Surrogate-model predictions

crystal & theory & remark & work of separation [J/m²] \\
\hline
P4/nmm BiOF(001) on a Pm-3m SrMnO3(100) substrate & ML-estimated r2SCAN+rVV10 & - & 1.68 \\
Ga(010) in contact with B-terminated NbB2(0001) & ML-estimated r2SCAN+rVV10 & this method has passed no lab check, and failed one on pairs that react & 2.42 \\
Pm-3n Nb3Pt(100) on a Fm-3m YB12(110) substrate & ML-estimated r2SCAN+rVV10 & - & 4.87 \\
R-3m Bi2Te2S(0001) on a R-3 YI3(0001) substrate & ML-estimated r2SCAN+rVV10 & - & 0.22 \\